# Values estimated by a neural network

crystal, theory, result
spinel MgSc2S4(100)/cubic SrTiO3(100), ML-r²SCAN+rVV10 with HSE06 band edges, VBO (MgSc2S4 − SrTiO3) 1.17 eV
cubic Na2Se(111)/orthorhombic MgB7(001), ML-r²SCAN+rVV10 with HSE06 band edges, VBO (Na2Se − MgB7) -1.42 eV
cubic Xe(100)/trigonal InSiTe3(0001), ML-r²SCAN+rVV10 with HSE06 band edges, VBO (Xe − InSiTe3) -2.66 eV
cubic Rb2Se(110)/tetragonal CuInSe2(110), ML-r²SCAN+rVV10 with HSE06 band edges, VBO (Rb2Se − CuInSe2) -0.84 eV
orthorhombic SrZrO3(010)/stannite-type Cu2CdSnTe4(001), ML-r²SCAN+rVV10 with HSE06 band edges, VBO (SrZrO3 − Cu2CdSnTe4) -2.26 eV
P-3m1 HfSe2(0001) on P4mm BaTiO3(110), ML-r²SCAN+rVV10 with HSE06 band edges, VBO (HfSe2 − BaTiO3) 1.02 eV
"I41/a SrWO4(001) on P63mc CdS(0001)A, fit 2", ML-r²SCAN+rVV10 with HSE06 band edges, VBO (SrWO4 − CdS) -2.36 eV
B1 MgO(100)/hexagonal SrIn2P2(0001), ML-r²SCAN+rVV10 with HSE06 band edges, VBO (MgO − SrIn2P2) -3.08 eV